{"formula": "AlTaRhZn", "sg": "P4mm", "xc": "ML-r2SCAN", "estimated band gap E_g [eV]": 0.0}
{"formula": "K2YScO4", "sg": "R-3m", "xc": "ML-r2SCAN", "electronic contribution to the dielectric constant from r2SCAN": 3.5}